ML estimates for known or invented materials (not calculations)

Crystal & Space group & System & Theory & Remark & Result \\
\hline
Ag2VCO2F6 & P-1 & F vacancy & ML-r2SCAN with HSE06 band edges & further charges may be stable & (0/-) level relative to the valence band maximum 2.67 eV \\
monolayer PtSe2 on Ti(10-10) & - & - & ML-r2SCAN+rVV10 with HSE06 band edges & this method failed a lab check & electron injection barrier 1.77 eV \\
K3Al2P3 & P21/m & (10-2) surface & ML-DFT-r2SCAN & - & surface energy σ 0.36 J m-2 \\
Cu$_2$Ni$_7$ & No. 162 & neutral $\mathrm{V_{Cu}}$, Cu-rich limit & ML-DFT-r2SCAN & - & E$_f$ 1.38 eV \\
F$_4$SnZn & No. 15 & - & ML-DFT-r2SCAN & - & r2SCAN electronic dielectric constant 3.21 \\
I4/mcm Ta$_2$Ni(110) on a C2/m alumina(100) substrate & - & - & ML-r2SCAN+rVV10 & this method failed a lab check & interfacial work of separation 1.44 J m-2 \\
BeSiTa & No. 150 & - & ML-DFT-r2SCAN & - & bulk elastic modulus 193 GPa \\
P6$_3$/m Nb$_3$Te$_4$(10-10) on a P6/mmm NbAu$_2$(11-20) substrate & - & - & ML-r2SCAN+rVV10 & this method failed a lab check & interfacial work of separation 1.93 J m-2 \\
In$_{0.25}$Al$_{0.3125}$Ga$_{0.4375}$As/Al$_{0.875}$In$_{0.125}$As heterojunction, coherently strained to (001)-oriented Si$_{0.25}$Ge$_{0.75}$ & - & - & ML-HSE06+SOC & this method failed a lab check & valence band lineup (first layer measured from the second layer) 0.36 eV \\
Ca4As2S & I-42d & - & ML-DFT-r2SCAN & - & predicted energy band gap 1.95 eV \\
CaHf12FeC9N7 & P4/mmm & - & ML-DFT-r2SCAN & - & shear modulus of elasticity 176 GPa \\
MnPd2Ag & P4/mmm & - & ML-DFT-r2SCAN & - & Drude plasma energy ħΩ_p 5.30 eV \\
Ca$_2$GeSe$_4$Sr & No. 144 & - & ML-DFT-r2SCAN & - & r2SCAN electronic dielectric constant 6.64 \\
In0.875Al0.125P/In0.1875Al0.75Ga0.0625As0.6875Sb0.3125 on GaAs(110) & - & - & ML-HSE06+SOC & this method failed a lab check & conduction band lineup (second layer measured from the first layer) 0.01 eV \\
ordered Cs$_2$Te$_{1.5}$S$_{1.5}$ & No. 11 & $\mathrm{Mg_{Cs}}$ & ML-DFT-HSE06 & further charges may be stable & (0/-) level relative to the valence band maximum 1.36 eV \\
ScRh on Ga2AsP(001) & - & - & ML-DFT-r2SCAN & - & interface energy per unit area 0.49 J m-2 \\
Br$_4$CdKLi & No. 11 & - & ML-r2SCAN+rVV10 & - & E$_{form}$ -1.48 eV atom⁻¹ \\
Sn4Se(PSe4)2 & P21/c & - & ML-DFT-r2SCAN & without LO-TO splitting & highest-frequency Γ mode without LO–TO splitting 434 cm⁻¹ \\
Cmcm FeAl$_6$(001) on a Fm-3m gold(111) substrate & - & - & ML-r2SCAN+rVV10 & this method failed a lab check & interfacial work of separation 2.86 J m-2 \\
Ba$_4$In$_2$Se$_5$Te$_2$ & No. 127 & - & ML-r2SCAN+rVV10 & - & predicted energy band gap 2.25 eV \\
BaNa$_2$O$_8$W$_2$ & No. 14 & (100) slab & ML-DFT-r2SCAN & - & surface energy σ 0.33 J m-2 \\
amorphous Zr85Ge10In5 oxide & - & - & ML-r2SCAN+rVV10 & a learned potential made the glass & formation energy -3.40 eV atom⁻¹ \\
CdB2O4 & P63 & at 300 K & ML-DFT-r2SCAN & - & phonon thermal conductivity of the isotopically pure crystal 6.5 W/(m·K) \\
BaSc$_4$Se$_3$Si$_3$Te$_6$ & No. 160 & - & ML-r2SCAN+rVV10 & - & Drude plasma energy ħΩ_p 1.29 eV \\
CdMgSTe & No. 160 & (10-14) slab & ML-DFT-r2SCAN & - & surface energy σ 0.44 J m-2 \\
Ru$_8$Sn$_2$Ta$_3$Ti$_3$ & No. 221 & - & ML-r2SCAN+rVV10 & - & predicted energy band gap 0.00 eV \\
HgCdSeS & Cc & neutral Se vacancy, Se-rich & ML-r2SCAN+rVV10 & - & E$_f$ 1.77 eV \\
AgCaLaTe$_3$ & No. 2 & (010) slab & ML-r2SCAN+rVV10 & - & surface energy σ 0.54 J m-2 \\
TiPt$_8$/6H-SiC(0001) Schottky contact & - & - & ML-r2SCAN with HSE06 band edges & this method failed a lab check & electron injection barrier 1.73 eV \\
Pnma ZrPtGe(100) on P63/mmc Mg(10-11) & - & - & ML-r2SCAN+rVV10 & this method failed a lab check & interfacial work of separation 2.79 J m-2 \\
Cs$_3$NbS$_2$Te$_2$ & No. 42 & $\mathrm{As_{S}}$ & an ML model of the study of a defect (r2SCAN+rVV10, against HSE06's band edges) & further charges may be stable & ΔE$_f$ of the defect at midgap under optimal growth conditions for its formation 1.14 eV \\
LiCr2Re2F15 & C2/c & - & ML-r2SCAN+U & - & m$_e$* 12.9 m_0 \\